Machine-learning estimates, not calculations

At the ML-estimated HSE06 level, a single W atom replacing Hf immediately neighbouring Sr at a site normally held by Hf in Hf0.5Zr0.5O2 in hafnia's polar orthorhombic form, with Hf and Zr in alternate (001) planes (remark: shallow levels aren't counted) shows a ε(-3/-4) above the valence band maximum of 5.21 eV.